Estimates for ideal, clean interfaces

{"formula": "LaRh2 (110) (Fd-3m)/TaN (10-11) (P-62m) interface", "xc": "surrogate r2SCAN+rVV10", "work of separation W_sep [J m-2]": 3.12}
{"formula": "LiAlGe (110) (F-43m)/Rh2S3 (010) (Pbcn) interface", "xc": "surrogate r2SCAN+rVV10", "work of separation W_sep [J m-2]": 1.9}